## rhombohedral Bi$_3$LaO$_6$ (space group R$\bar{3}$, rhombohedral)
ML-r2SCAN+SOC results
valence spin splitting coefficient α: 0.000 eV Å

## orthorhombic Pd$_6$MgSb$_2$P$_2$ (space group Amm2, orthorhombic)
ML-r2SCAN meta-GGA results
highest plasma frequency: 4.4 eV